Neural-network predictions for possibly hypothetical materials (not first-principles results):

Formula; Space group; Case; Functional; Remark; Result
hexagonal Pr(0001) on top of cubic NdB6(111); -; -; ML-r2SCAN+rVV10; this method failed a lab check; separation work 2.29 J/m²
silicon tantalum oxynitride glass (Ta/(Si+Ta) = 0.28, N/(N+O) = 0.33); -; -; ML-r2SCAN; a learned potential made the glass; ΔE_form -2.19 eV per atom
β-TlB3O5; -; N_O; an ML model of the study of a defect (r2SCAN, against HSE06's band edges); further charges may be stable; defect formation energy (DFE) with EF at the center of the band gap, under defect-favoring growth conditions 2.04 eV
Hg3Ga4O9; P-1, No. 2; -; ML-PBE0; without LO-TO splitting; maximum zone-center phonon frequency (no LO-TO splitting) 769 cm^-1
ZnSe0.25Te0.75/In0.375Ga0.625As0.875P0.125 on GaAs(001); -; -; ML-HSE06 + SOC; this method failed a lab check; VBO (ZnSe0.25Te0.75 relative to In0.375Ga0.625As0.875P0.125) 0.06 eV
(021)-oriented RhIrPt6 surface; C2/m, No. 12; -; ML-r2SCAN; -; surface energy σ 2.09 J/m²
(010)-oriented Ca8HoCr7F40 surface; P-1, No. 2; -; ML-r2SCAN+U; -; surface energy σ 0.65 J/m²
PuCu2Al3; C2, No. 5; -; ML-r2SCAN, from the Fermi surface; -; average Drude plasma frequency 1.85 eV
Ga4Sb12Te3Se12S9; P-1; S vacancy, in the growth that favours it most; ML-r2SCAN+rVV10 with HSE06 band edges; further charges may be stable; defect formation energy at mid-gap 1.06 eV
YZnInTe3; Cmcm, No. 63; -; ML-r2SCAN+rVV10; -; heat of formation -0.90 eV per atom
MgGeSe; Pca21; (100) surface, from the bulk band edges; ML-r2SCAN; -; E_vac − E_VBM 4.86 eV
Ta; Im-3m, No. 229; scandium dissolved at low concentration; ML-r2SCAN; -; E_sol relative to the pure solute element 0.85 eV
(10-1)-oriented AgAs3S5 surface; C2/m, No. 12; from the bulk band edges; ML-r2SCAN+rVV10; -; E_vac − E_VBM 5.01 eV
Hf0.64Zr0.27Sr0.09O1.91 glass; -; -; ML-r2SCAN+rVV10; a learned potential made the glass; per-atom formation energy -3.70 eV per atom
CaIn4Ge3; P4/mmm; (102) surface; ML-r2SCAN; -; surface energy σ 0.44 J/m²
YB2/InP(110) contact; -; -; ML-r2SCAN with HSE06 band edges; this method failed a lab check; Schottky barrier to the conduction band 0.27 eV
C6H4SBr2; P21/c, No. 14; -; ML-r2SCAN+rVV10; -; effective hole mass 4.8 m_e
TiNi3 on GaP(110); -; -; ML-r2SCAN; -; interfacial energy σ 0.90 J/m²
NaCd4As3; R-3m, No. 166; -; ML-r2SCAN+rVV10; -; modulus of elasticity in shear 22.1 GPa
La0.51Hf0.2Si0.16Zr0.13O1.745 glass; -; -; ML-r2SCAN+rVV10; a learned potential made the glass; E 94 GPa
KNi6Pd9B2; P-3, No. 147; -; ML-r2SCAN; -; estimated electronic band gap 0.00 eV
CuMo5O12; C2/m, No. 12; -; ML-r2SCAN; -; estimated electronic band gap 0.00 eV
amorphous Cu36Zr32W26Sn6 oxide; -; -; ML-r2SCAN+rVV10; a learned potential made the glass; mass density 5.94 g/cm³
GdTeI; Pmmn, No. 59; -; ML-r2SCAN+rVV10; -; estimated electronic band gap 1.72 eV